| Crystal | Space group | System | Theory | γ$_{surf}$ [J/m^2] |
|---|---|---|---|---|
| Nb12InSnSi4O6 | P-6 | (11-21) surface | ML-DFT-r2SCAN | 1.48 |
| MnCuZnP2 | P21 | (102) surface | ML-DFT-r2SCAN | 0.70 |
| CdAgAs | #194 | (11$\bar{2}$4) face | ML-DFT-r2SCAN | 0.43 |
| Cd12P7Te2 | C2/m | (010) surface | ML-DFT-r2SCAN | 0.46 |